Machine-learning estimates, not calculations

At the surrogate r²SCAN+rVV10 level, V2C(010) (Pbcn)/PdGa(110) (P213) shows a work of separation W_sep of 3.5 J m-2.
According to surrogate r²SCAN+rVV10, Ca(111) (Fm-3m)/PtSn2(111) (Fm-3m) has a work of separation W_sep of 1.8 J m-2.
According to surrogate r²SCAN+rVV10, PrB6(111) (Pm-3m)/Ti3B4(001) (Immm) has a work of separation W_sep of 2.6 J m-2.
According to surrogate r²SCAN+rVV10, IrAs3(100) (Im-3)/OsP2(101) (Pnnm) has a work of separation W_sep of 2.2 J m-2.
According to surrogate r²SCAN+rVV10, BaCu2O2(001) (I41/amd)/CdGeAs2(100) (I-42d) has a work of separation W_sep of 1.3 J m-2.
According to surrogate r²SCAN+rVV10, Tm(0001) (P63/mmc)/ScB2(10-11) (P6/mmm) has a work of separation W_sep of 3 J m-2.
At the surrogate r²SCAN+rVV10 level, R-3m Ba3As2O8(01-12) on P4/nmm Bi2OS2(001) shows a work of separation W_sep of 0.5 J m-2.
At the surrogate r²SCAN+rVV10 level, P63/mmc CrSb(10-10) on Im-3m Nb(110) shows a work of separation W_sep of 2.9 J m-2.
At the surrogate r²SCAN+rVV10 level, NbRuSb(110) (F-43m)/Rb2P3(111) (Fmmm) shows a work of separation W_sep of 1.4 J m-2.
According to surrogate r²SCAN+rVV10, Pbcn Mo2C(101) on Pm-3m RuAl(111) has a work of separation W_sep of 5.2 J m-2.
At the surrogate r²SCAN+rVV10 level, CuTe(001) (Pmmn)/PtGe(101) (Pnma) shows a work of separation W_sep of 0.7 J m-2.
According to surrogate r²SCAN+rVV10, Pnma ZrGe(001) on Cmcm NiB(110) has a work of separation W_sep of 3.4 J m-2.
At the surrogate r²SCAN+rVV10 level, AgTaF6(001) (P42/mcm)/LiCl(100) (Fm-3m) shows a work of separation W_sep of 0.5 J m-2.
According to surrogate r²SCAN+rVV10, GeTe(100) (Fm-3m)/InN(11-20) (P63mc) has a work of separation W_sep of 1.8 J m-2.
At the surrogate r²SCAN+rVV10 level, Ru5Si3(010) (Pbam)/ZnF2(110) (P42/mnm) (remark: this method failed a lab check: work of separation) shows a work of separation W_sep of 1 J m-2.
According to surrogate r²SCAN+rVV10, I-42m Cu2CdSnTe4(001) on F-43m ScAuSn(100) has a work of separation W_sep of 1.7 J m-2.
At the surrogate r²SCAN+rVV10 level, ThTe(110) (Pm-3m)/SrTiO3(100) (Pm-3m) (remark: this method failed a lab check: work of separation) shows a work of separation W_sep of 1.8 J m-2.
At the surrogate r²SCAN+rVV10 level, SrAg5(10-10) (P6/mmm)/MgGeP2(001) (I-42d) (remark: this method failed a lab check: work of separation) shows a work of separation W_sep of 1.7 J m-2.
At the surrogate r²SCAN+rVV10 level, Pm-3m YbIn(110) on Im-3m Mo(110) shows a work of separation W_sep of 3.1 J m-2.
According to surrogate r²SCAN+rVV10, Fm-3m NbN(100) on I4/mmm In(001) has a work of separation W_sep of 1.1 J m-2.
At the surrogate r²SCAN+rVV10 level, ZnTe(110) (F-43m)/CdF2(110) (Fm-3m) shows a work of separation W_sep of 0.6 J m-2.
According to surrogate r²SCAN+rVV10, P42/mnm RuO2(110) on F-43m AgI(110) (remark: this method failed a lab check: work of separation) has a work of separation W_sep of 0.8 J m-2.
According to surrogate r²SCAN+rVV10, TaO2(110) (P42/mnm)/Pt(111) (Fm-3m) has a work of separation W_sep of 2.2 J m-2.
According to surrogate r²SCAN+rVV10, PtSn2(110) (Fm-3m)/BiO2(11-1) (C2/c) (remark: this method failed a lab check: work of separation) has a work of separation W_sep of 1.6 J m-2.
According to surrogate r²SCAN+rVV10, Pd(111)/TiSi2(010) (C49 structure) (remark: this method has passed no lab check, and failed one on pairs that react) has a work of separation W_sep of 4.6 J m-2.
At the surrogate r²SCAN+rVV10 level, ErMg(100) (Pm-3m)/Ge2Sb2Te5(0001) (P-3m1) (remark: this method failed a lab check: work of separation) shows a work of separation W_sep of 2.6 J m-2.
According to surrogate r²SCAN+rVV10, Pt2Si(101) (I4/mmm)/LaNbO4(110) (C2/c) (remark: this method failed a lab check: work of separation) has a work of separation W_sep of 0.9 J m-2.
According to surrogate r²SCAN+rVV10, BaNb4O6(001) (P4/mmm)/TaIr3(110) (Pm-3m) has a work of separation W_sep of 2 J m-2.
According to surrogate r²SCAN+rVV10, Mo2N(100) (I41/amd)/MoP2(111) (Cmc21) has a work of separation W_sep of 3.1 J m-2.
At the surrogate r²SCAN+rVV10 level, Fe(110)/LaInO3(001) (orthorhombic perovskite type) (remark: this method failed a lab check: a work of adhesion's change between two substrates) shows a work of separation W_sep of 2.2 J m-2.
According to surrogate r²SCAN+rVV10, V3B2(100) (P4/mbm)/YB2(11-20) (P6/mmm) has a work of separation W_sep of 5.3 J m-2.
According to surrogate r²SCAN+rVV10, MoC(10-10) (P-6m2)/Ru(0001) (P63/mmc) has a work of separation W_sep of 5.6 J m-2.